| Formula | Symmetry | System | Functional | Remark | Ionization potential [eV] |
|---|---|---|---|---|---|
| cubic Ra2ZrTiO6(110) slab | Fm-3m, #225 | from the bulk band edges | ML-HSE06 | - | 6.9 |
| tetragonal Gd4W4SiO20(114) slab | I41/a, #88 | from the bulk band edges | ML-HSE06 | - | 8.6 |
| orthorhombic TlCo2PaO6(010) slab | Cmcm, #63 | from the bulk band edges | ML-r2SCAN | - | 5.2 |
| monoclinic BaPd(PO4)2(101) slab | C2/m, #12 | from the bulk band edges | ML-r2SCAN | - | 7.4 |
| orthorhombic Ba2Mn4FeAsO12(110) slab | Cmm2, #35 | from the bulk band edges | ML-r2SCAN | - | 4.4 |
| monoclinic Ac2HPO2(111) slab | Cm, #8 | from the bulk band edges | ML-r2SCAN | - | 3.5 |
| Mg8NiN6 | P63/mcm | (10-10) surface, from the bulk band edges | ML-r2SCAN | - | 3.8 |
| monoclinic K2RbFe(CN)6(10-2) slab | P21/c, #14 | from the bulk band edges | ML-r2SCAN | - | 6.5 |
| monoclinic zinc hexathiohypodiphosphate(001) slab | C2/m, #12 | from the bulk band edges | ML-r2SCAN+rVV10 | - | 6.3 |
| monoclinic MgCd3Hg2Se6(010) slab | Cc, #9 | from the bulk band edges | ML-r2SCAN+rVV10 | - | 6.0 |
| tetragonal RbLi(NO3)2(106) slab | I-42d, #122 | from the bulk band edges | ML-r2SCAN | - | 7.1 |
| orthorhombic BaHo2S4(100) slab | Pnma, #62 | from the bulk band edges | ML-HSE06 | 4f levels left out | 4.8 |
| orthorhombic Ac2CuO4(311) slab | Cmce, #64 | from the bulk band edges | ML-r2SCAN | - | 4.4 |
| tetragonal Ca2AlO3F(100) slab | P4/nmm, #129 | from the bulk band edges | ML-HSE06 | - | 5.3 |
| Ba2NiSO6 | R-3m | (0001) surface, from the bulk band edges | ML-HSE06 | - | 4.8 |
| cubic CdTeSe(201) slab | P213, #198 | from the bulk band edges | ML-r2SCAN+rVV10 | - | 5.3 |
| orthorhombic Ra5As4(100) slab | Cmce, #64 | from the bulk band edges | ML-r2SCAN+rVV10 | - | 4.1 |
| UO2(OH)2 | Cmce | (111) surface, from the bulk band edges | ML-r2SCAN+rVV10 | - | 7.1 |
| triclinic Gd2Lu4O9(100) slab | P-1, #2 | from the bulk band edges | ML-HSE06 | - | 5.7 |
| monoclinic RbKRuO4(001) slab | C2/m, #12 | from the bulk band edges | ML-r2SCAN | - | 3.8 |
| hexagonal FeScO3(10-10) slab | P63/mmc, #194 | from the bulk band edges | ML-HSE06 | - | 6.4 |
| AgMn2InSe4 | I-42m | (103) surface, from the bulk band edges | ML-HSE06 | - | 6.5 |
| rhombohedral Rb2Nb6PCl18(01-12) slab | R-3, #148 | from the bulk band edges | ML-r2SCAN+U | - | 5.1 |
| orthorhombic FeSb3O6(110) slab | Cmc21, #36 | from the bulk band edges | ML-HSE06 | - | 6.1 |